Neural-network predictions for possibly hypothetical materials (not first-principles results).

Calculations on a-SiO$_2$/(Tb,Sc)O$_x$/a-HfO$_2$ (Tb:Sc = 75:25 in the interlayer) with ML-r²SCAN (remark: a learned potential made the glass; this method failed a lab check; the HfO2 is largely crystalline) yield a threshold-voltage change (ΔV$_{TH}$) of -0.36 V.
Calculations on amorphous SiO2/HfO2 with an oxide layer of 75% Mg and 25% P with ML-r²SCAN (remark: a learned potential made the glass; this method failed a lab check; the HfO2 is largely crystalline) yield a threshold-voltage change (ΔV$_{TH}$) of -0.31 V.
Calculations on a-SiO$_2$/(Mo,Po)O$_x$/a-HfO$_2$ (Mo:Po = 75:25 in the interlayer) with ML-r²SCAN (remark: a learned potential made the glass; this method failed a lab check; the HfO2 is largely crystalline) yield a threshold-voltage change (ΔV$_{TH}$) of -0.63 V.
Calculations on a-SiO$_2$/SrO_x/a-HfO$_2$ with ML-r²SCAN (remark: a learned potential made the glass; this method failed a lab check; the HfO2 is largely crystalline) yield a threshold-voltage change (ΔV$_{TH}$) of -1.15 V.
Calculations on a-SiO$_2$/(Li,Y)O$_x$/a-HfO$_2$ (Li:Y = 50:50 in the interlayer) with ML-r²SCAN (remark: a learned potential made the glass; this method failed a lab check; the HfO2 is largely crystalline) yield a threshold-voltage change (ΔV$_{TH}$) of -0.67 V.
Calculations on a-SiO$_2$/(Pr,Ga)O$_x$/a-HfO$_2$ (Pr:Ga = 75:25 in the interlayer) with ML-r²SCAN (remark: a learned potential made the glass; this method failed a lab check; the HfO2 is largely crystalline) yield a threshold-voltage change (ΔV$_{TH}$) of -0.49 V.
With ML-r²SCAN, we obtain for a-SiO$_2$/(Eu,Mg)O$_x$/a-HfO$_2$ (Eu:Mg = 75:25 in the interlayer) (remark: a learned potential made the glass; this method failed a lab check; the HfO2 is largely crystalline) a threshold-voltage change (ΔV$_{TH}$) of -0.40 V.
With ML-r²SCAN, we obtain for amorphous SiO2/HfO2 with an oxide layer of 75% Yb and 25% Rb (remark: a learned potential made the glass; this method failed a lab check; the HfO2 is largely crystalline) a threshold-voltage change (ΔV$_{TH}$) of -0.76 V.